A machine-learned model estimated all of the following values to approximate the stated functional; they are not calculations or measurements. Some random noise has been added.

For Li at an interstitial site at an interface site in the Sc3Si5/Si(100) stack (remark: an idealized interface), the bulk-to-interface segregation energy at the ML-estimated DFT (r2SCAN) level of theory is about -0.33 eV.
Turning to the Zn3BiV complex in diamond-cubic germanium (remark: all defects neutral), the ML-estimated hybrid DFT (HSE06) overall binding energy amounts to about 4.7 eV.
For the relaxed work of separation (cost per unit area of detaching the film, with the impurity on the more favourable face) of the Au(111)/VSi2(0001) boundary decorated with 1.9 H atoms per square nanometre (remark: not checked against measurements), ML-estimated DFT (r2SCAN) yields 1.86 J/m².
In the ML-estimated DFT (r2SCAN) description of one Li atom in an interstitial position at the interface that Si(110) forms with Ti (remark: an idealized interface), the best-site segregation energy (interface minus semiconductor interior) is -0.1 eV.
In this work, the impurity-modified work of separation for Rh(111) on BeAl2O4(100) with 0.33 ML of O between them (remark: this method failed a lab check: a work of adhesion's change between two substrates) at the ML-estimated r2SCAN+rVV10 level is about 1.3 J/m².
According to ML-estimated r2SCAN+rVV10, the work of separation after relaxation for the Na(110)/TaB(111) interface with 0.60 ML of Ti (remark: this method has passed no lab check, and failed one on pairs that react) equals 1.2 J/m².
For the interface segregation energy (lowest-energy interface site minus semiconductor bulk site) of Y (hcp) on Ge(111) with a single N atom replacing Ge at the interface (remark: an idealized interface), ML-estimated DFT (r2SCAN) yields -3.8 eV.
If ML-estimated r2SCAN+rVV10 is used for a film of Pd(111) on C-terminated WC(0001) with 12.5 atoms of O per square nanometre at the interface (remark: this method has passed no lab check, and failed one on pairs that react), the resulting relaxed separation energy per unit area is about 0.52 J/m².
[ML-estimated r2SCAN+rVV10] The relaxed adhesion energy (work per area to split the interface, minimized over which surface keeps the impurity) for Sn(100) on VC(001) with Cl at an areal density of 5.2 nm^-2 between them (remark: this method has passed no lab check, and failed one on pairs that react) is about 0.6 J/m².
Note on the Er5Si3/SiGe(100) heterointerface hosting a substitutional S atom (remark: an idealized interface): dopant segregation energy (positive if the dopant prefers the semiconductor interior to every interface site) with ML-estimated DFT (r2SCAN) is -4.7 eV.
For reference, the ML-estimated hybrid DFT (HSE06) binding energy (neutral defects, energy cost of separating the pair) for the Ni-Ta pair (Ni<sub>Ge</sub>–Ta<sub>i</sub>) in diamond-cubic Ge is about 2.3 eV.
Going by ML-estimated r2SCAN+rVV10, the relaxed separation energy per unit area for a film of Ag(001) on Mo2N(001) with O at an areal density of 9.7 nm^-2 at the interface (remark: this method has passed no lab check, and failed one on pairs that react) should be 1.4 J/m².
